These calculated values have been blurred a little, so none is exact

The O monovacancy next to a vacancy left by a missing La atom in hexagonal La2O3 was studied in approximate HSE06 (remark: the host may rearrange around v_La–v_O(+1)), where its transition level above valence band (+1/-1) equals 1.62 eV. Within approximate HSE06, a Li interstitial beside C in place of one N atom in wurtzite GaN is found to have a transition level below conduction band (+1/0) of 2.58 eV. Indium on the hafnium site paired with a tin atom occupying a hafnium site in monoclinic HfO2 was studied in approximate HSE06 (remark: the host may rearrange around In_Hf–Sn_Hf(+1); the host may rearrange around In_Hf(+1)), where its binding energy (Fermi level at the host's own trapped hole's level) equals -0.01 eV. Within approximate HSE06, interstitial Mn in charge state 0 in WS2 [P63/mmc] (bulk 2H, unpaired electrons: 3) (remark: In r2SCAN, at the highest saddle, 1.0 electrons are in levels that lie above the host's conduction edge or under 0.15 eV below it, so they may be the host's, and the defect may not hold this charge there) is found to have a hopping barrier for long-range diffusion (within the (0 0 1) plane) of 0.64 eV. Within approximate HSE06, substitutional Si on the Ga site immediately neighbouring a vacancy on the In sublattice in CuAu-I ordered InGaAs2 [P-4m2] (an ordered alloy) (remark: Si_Ga–v_In(-2) can rearrange into a lower defect; Si_Ga–v_In can rearrange into a lower defect; v_In can rearrange into a lower defect) is found to have an energy lowering upon pairing, Si_Ga(+1) + v_In(-2) + e⁻ → Si_Ga–v_In(-2) of 0.94 eV. Within approximate r2SCAN, Ti migration by the interstitial mechanism in Y3Al5O12 [Ia-3d] (garnet, charge +4) (remark: In r2SCAN a form with the displaced host atom further from the guest, or the host further rearranged, lies up to 0.2 eV below the lowest compact form) is found to have a migration barrier (in all three dimensions) of 1.75 eV. Within approximate HSE06, C migration by the interstitial mechanism in ZnTe [F-43m] (zinc-blende, charge -2) is found to have a migration barrier (in all three dimensions) of 1.24 eV. The F_O-Ga_Mg complex in MgO [Fm-3m] was studied in approximate HSE06, where its binding energy, neutral complex from neutral partners equals 2.22 eV. Within approximate HSE06, N on O's site next to P on Si's site in alpha-quartz SiO2 [P3221] (remark: the host may rearrange around N_O–P_Si(-2)) is found to have an energy gain upon N_O(-1) + P_Si(-1) → N_O–P_Si(-2) of -0.04 eV. The 1NN complex of La substituting for Ca with a vacant F site in cubic CaF2 was studied in approximate HSE06, where its binding energy for all-neutral constituents equals 0.65 eV. The Li_Zn substitutional defect paired with N on the O sublattice at nearest-neighbour distance in crystalline InGaZnO4, with Ga and Zn ordered in rows was studied in approximate HSE06 (remark: Li_Zn–N_O(+4) has rearranged away from the named sites; Li_Zn–N_O(+4) may not be converged), where its ε(+4/+3) above the valence band maximum equals 0.37 eV. The +2 state of the Mg interstitial in BN [P63/mmc] (hexagonal) was studied in approximate r2SCAN, where its migration barrier (within the (0 0 1) plane) equals 1 eV. An interstitial H atom with an extra O atom between lattice sites as its nearest neighbour in cubic Y2O3 [Ia-3] was studied in approximate HSE06, where its binding energy with the Fermi level at the host's own trapped hole's level equals -0.69 eV. Within approximate HSE06, Si on Hf's site next to a vacancy of O in zircon-type HfSiO4 is found to have a stabilization energy of the pair in Si_Hf(0) + v_O(0) → Si_Hf–v_O(0) of 0.34 eV. Within approximate HSE06, a nearest-neighbor pair of a F atom at an interstitial site and Sn in place of one Ge atom in zinc-blende SiGe (an ordered alloy) (remark: Sn_Ge–F_i(0) may not be converged; Sn_Ge(0) can rearrange into a lower defect; F_i can rearrange into a lower defect) is found to have a charge-neutral pair binding energy of -0.25 eV. Within approximate HSE06, a vacancy of Se next to a vacancy of Se in zinc-blende ZnSe is found to have a binding energy (attraction positive) for v_Se(0) + v_Se(0) → v_Se–v_Se(0) of -0.02 eV. C on O's site next to F on O's site in monoclinic ZrO2 was studied in approximate HSE06, where its +5/-1 thermodynamic level below the CBM equals 2.09 eV. The S_As-V_As complex in zinc-blende GaAs was studied in approximate HSE06 (remark: S_As–v_As can rearrange into a lower defect; v_As can rearrange into a lower defect), where its binding energy (positive if they attract) (S_As(+1) + v_As(+1) → S_As–v_As(+2)) equals -0.13 eV. A vacancy left by a missing C atom and As substituting for Si on neighbouring sites in 4H-SiC was studied in approximate HSE06, where its ε(+3/+2) referenced to the valence band edge equals 0.58 eV. A vacancy on the Se sublattice and the Re_W substitutional defect side by side in 2H-WSe2 [P63/mmc] was studied in approximate HSE06, where its transition level above valence band (0/-1) equals 1.14 eV. A F atom occupying an O site paired with a Li_Ga substitution in beta-Ga2O3 was studied in approximate HSE06, where its binding energy of the +2 complex equals 0.62 eV. Al substituting for Ge adjacent to As substituting for Ge in diamond-cubic Ge [Fd-3m] was studied in approximate HSE06, where its pair binding energy for a Fermi level at the valence band's top equals 0.39 eV. Within approximate HSE06, the P-on-Si substitution adjacent to a vacancy on the Si sublattice in β-Si3N4 (remark: the host may rearrange around P_Si–v_Si(-1); P_Si–v_Si can rearrange into a lower defect; v_Si can rearrange into a lower defect) is found to have an association energy for P_Si(+1) + v_Si(-2) → P_Si–v_Si(-1) of 1.61 eV. A single C atom replacing P adjacent to an empty P lattice site in zinc-blende InP was studied in approximate HSE06 (remark: at or just beyond a band edge in HSE06), where its thermodynamic 0/-2 level above the valence band equals 1.54 eV. Substitutional B on the Si site and the C interstitial on neighbouring sites in diamond cubic Si [Fd-3m] was studied in approximate HSE06, where its binding energy when E_F lies at the conduction band's bottom equals 0.59 eV. Within approximate HSE06, the C_O substitutional defect next to N at a site normally held by O in Hf0.5Zr0.5O2 in hafnia's polar orthorhombic form, with Hf and Zr in alternate (001) planes (remark: a level of C_O–N_O may be missing) is found to have a stabilization energy of the pair in C_O(-2) + N_O(-1) → C_O–N_O(-3) of -0.34 eV. Within approximate HSE06, the first-neighbour pair formed by one H atom in an interstitial position and a single Si atom replacing Al in zinc-blende AlAs [F-43m] is found to have a binding energy evaluated at the valence band's top of -0.38 eV. Sc substituting for Ti with a vacancy left by a missing Sr atom as its nearest neighbour in tetragonal SrTiO3 was studied in approximate HSE06 (remark: sensitive to the host's soft mode; the perfect host can distort, which the reference lacks), where its binding energy for Sc_Ti(-1) + v_Sr(-2) → Sc_Ti–v_Sr(-3) equals -0.04 eV. Within approximate HSE06, the Cl_O-La_Al pair in α-Al2O3 [R-3c] (remark: Cl_O–La_Al(-1) has rearranged away from the named sites; the host may rearrange around Cl_O–La_Al(-1); the host may rearrange around Cl_O(-1)) is found to have a pair binding energy (Cl_O(-1) + La_Al(0) → Cl_O–La_Al(-1)) of 1 eV. One Ti atom in place of a host Al atom and a single Hf atom replacing Al side by side in wurtzite AlN was studied in approximate HSE06, where its transition level below conduction band (0/-1) equals 0.99 eV. Within approximate HSE06, the nearest-neighbour pair of the W-on-Mo substitution and H at an interstitial site in molybdenite (MoS2) [P63/mmc] is found to have a binding energy, neutral complex from neutral partners of -0.09 eV. Within approximate HSE06, the Y_Zr-V_O pair in zircon-type ZrSiO4 is found to have a binding energy (positive if they attract) (Fermi level at the valence band's top) of 0.67 eV.